These calculated values have been blurred a little, so none is exact.

If approximate DFT (r2SCAN) is used for S hopping between interstitial positions in monoclinic ZrO2 (doubly positive), the resulting migration barrier within the (1 0 0) plane is about 2.00 eV.
Turning to Co hopping between interstitial positions in hexagonal BN (net charge 0, unpaired electrons: 1), the approximate DFT (r2SCAN) migration barrier within the (0 0 1) plane amounts to about 0.0 eV.
[approximate hybrid DFT (HSE06)] The migration barrier within the (0 0 1) plane for W hopping between interstitial positions in hexagonal La2O3 (doubly positive) is about 1.73 eV.
Entry for Li hopping between interstitial positions in tetragonal ZrO2 (singly positive) (remark: The r2SCAN search in the smaller supercell gave a path whose top lies 1.9 eV above this path's highest saddle in that same cell; r2SCAN's barrier changed by +1.64 eV from the smaller supercell to the larger, so it may not be converged in the cell's size; With this defect the whole of the smaller supercell can distort from the tetragonal structure, and fall in r2SCAN by 0.6 eV): approximate DFT (r2SCAN) barrier to long-range migration in three dimensions = about 2.0 eV.
According to approximate hybrid DFT (HSE06), the barrier to long-range migration in three dimensions for Mn migration by the interstitial mechanism in SrTiO3 (I4/mcm, tetragonal, charge +3, unpaired electrons: 4) equals about 1.43 eV.
Approximate DFT (r2SCAN) puts the migration barrier within the (0 0 1) plane for W migration by the vacancy mechanism in Ti (P63/mmc, hcp, on Ti's site, paired with a vacancy of Ti) at about 0.56 eV.
Within approximate DFT (r2SCAN), the migration barrier E_m in the [0 1 1] direction for Pt migration by the vacancy mechanism in TiSi2 (Fddd, C54, on Ti's site, paired with a vacancy of Ti) comes to about 4.4 eV.
The barrier to long-range migration in three dimensions that approximate DFT (r2SCAN) assigns to Ta migration by the interstitial mechanism in SrTiO3 (I4/mcm, tetragonal, charge +5) is about 3.60 eV.
Within the approximate hybrid DFT (HSE06) approximation, the migration barrier E_m in the [0 0 1] direction for Sn hopping between interstitial positions in β-Ga2O3 (net charge +4) (remark: r2SCAN's barrier changed by +0.36 eV from the smaller supercell to the larger, so it may not be converged in the cell's size; In r2SCAN a form with the displaced host atom further from the guest, or the host further rearranged, lies up to 0.5 eV below the lowest compact form) takes the value 1.0 eV.
Here the migration barrier within the (0 0 1) plane for Co hopping between interstitial positions in 4H-SiC (net charge 0, unpaired electrons: 1) is given by approximate hybrid DFT (HSE06) as about 0.8 eV.
For a system consisting of Br hopping between interstitial positions in rock salt MgO (singly positive) (remark: The lowest form's or the saddle's largest moves, in the smaller cell and then in HSE06, add up to over 0.8 Å, so HSE06's value is less sure), the approximate DFT (r2SCAN) barrier to long-range migration in three dimensions is 2.7 eV.
Note that the approximate DFT (r2SCAN) migration barrier within the (0 0 1) plane for Ag migration by the interstitial mechanism in ZnO (P63mc, wurtzite, charge +1) is 0.1 eV.
The approximate DFT (r2SCAN) functional places the barrier to long-range migration in three dimensions for the Nb–vacancy pair moving on the Ni sublattice in fluorite-type NiSi2 (remark: The r2SCAN search in 96 sites also met a path whose top is at only about 2.6 eV) at 2.87 eV.
The approximate DFT (r2SCAN) value of the migration barrier E_m in the [1 0 0] direction for Pd hopping between interstitial positions in ordered ferroelectric HfZrO4 (doubly positive) is about 2.26 eV.
Estimated barrier to long-range migration in three dimensions for P hopping between interstitial positions in corundum Al2O3 (net charge +5) (remark: r2SCAN's barrier changed by +0.91 eV from the smaller supercell to the larger, so it may not be converged in the cell's size) (approximate DFT (r2SCAN)): 3.5 eV.
The migration barrier within the (0 0 1) plane for C migration by the vacancy mechanism in La2O3 (P-3m1, hexagonal, on O's site, paired with a vacancy of O, charge 0), according to approximate hybrid DFT (HSE06), is about 1.5 eV.
